Machine-learning estimates, not calculations

According to surrogate r2SCAN+rVV10, tetragonal ZrH2(112) on orthorhombic BaBr2(100) (remark: this method failed a lab check: work of separation) has a work of separation of 0.74 J/m². At the surrogate r2SCAN+rVV10 level, hexagonal NbN(10-10) on trigonal BaSb2O6(11-20) (remark: this method failed a lab check: work of separation) shows a work of separation of 1.8 J/m². At the surrogate r2SCAN+rVV10 level, orthorhombic V3B4(001) on SiC(110) (F-43m) (remark: this method failed a lab check: work of separation) shows a work of separation of 4.53 J/m². According to surrogate r2SCAN+rVV10, cubic LaRh2(111) on B2 YbIn(111) has a work of separation of 2.62 J/m².